Machine-learning estimates, not calculations

{"formula": "monoclinic HfO2", "sg": "P21/c", "case": "Li substituting for Hf in the first coordination shell of C substituting for O", "xc": "ML-predicted HSE06", "remark": "shallow levels aren't counted", "thermodynamic charge transition level (+1/0) from the valence band [eV]": 3.47}
{"formula": "wurtzite AlN", "case": "nitrogen vacancy beside a chlorine atom occupying a nitrogen site", "xc": "ML-HSE06", "remark": "shallow levels aren't counted", "ε(+1/0) referenced to the valence band edge [eV]": 4.28}
{"formula": "corundum (Al2O3)", "case": "Sb_Al substitution next to Zn at an Al site", "xc": "ML-predicted HSE06", "remark": "shallow levels aren't counted", "-1/-3 ionization level above the VBM [eV]": 7.31}
{"formula": "Hf0.5Zr0.5O2 in hafnia's polar orthorhombic form, with Hf and Zr in alternate (001) planes", "case": "complex of Be on the Zr site and Mn on the Zr site", "xc": "ML-estimated HSE06", "remark": "shallow levels aren't counted", "-4/-5 thermodynamic level (from VBM) [eV]": 4.83}
{"formula": "4H-SiC", "case": "complex of N on the Si site and Sb at a C site", "xc": "ML-predicted HSE06", "remark": "shallow levels aren't counted", "transition level for +1/0 relative to the VBM [eV]": 1.71}
{"formula": "zinc-blende GaAs", "case": "Zn substituting for Ga beside F in place of one As atom", "xc": "estimated HSE06", "remark": "shallow levels aren't counted", "ε(+1/-1) referenced to the valence band edge [eV]": 1.06}
{"formula": "α-quartz SiO2", "case": "one C atom in an interstitial position directly beside Mg on the Si sublattice", "xc": "surrogate HSE06", "remark": "shallow levels aren't counted", "+1/0 charge-state transition energy above the VBM [eV]": 3.01}
{"formula": "crystalline InGaZnO4, with Ga and Zn ordered in rows", "case": "Hf on Ga's site next to Se on O's site", "xc": "ML-estimated HSE06", "remark": "shallow levels aren't counted", "+3/+1 charge-state transition energy above the VBM [eV]": 0.59}
{"formula": "wurtzite GaN", "case": "one N atom in an interstitial position with a single Y atom replacing Ga as its nearest neighbour", "xc": "ML-estimated HSE06", "remark": "shallow levels aren't counted", "ε(+2/+1) − E_V [eV]": 0.46}
{"formula": "β-Si3N4", "case": "gallium atom occupying a nitrogen site paired with a C_i interstitial", "xc": "estimated HSE06", "remark": "shallow levels aren't counted", "ε(+1/0) referenced to the valence band edge [eV]": 2.17}
{"formula": "zinc-blende BN", "case": "single Fe atom replacing B paired with a single Mn atom replacing B at nearest-neighbour distance", "xc": "ML-estimated HSE06", "remark": "shallow levels aren't counted", "position of the +2/+1 level above the VBM [eV]": 0.44}